Within ML-r2SCAN, a (310)-oriented surface of Li3Pb2US6 (C2/m) is found to have a surface energy σ of 0.32 J m⁻².

Within ML-r2SCAN, a (01-12)-oriented surface of La2Zr3Zn3Pt5Pb3 (P3m1) is found to have a surface energy σ of 1.28 J m⁻².

A (010)-oriented surface of ThUAs4 (P-1) was studied in ML-r²SCAN+rVV10, where its surface energy σ equals 1.12 J m⁻².

Within ML-r²SCAN+rVV10, a (111)-oriented surface of ordered HgSe0.75S0.25 (I-42m) is found to have a surface energy σ of 0.32 J m⁻².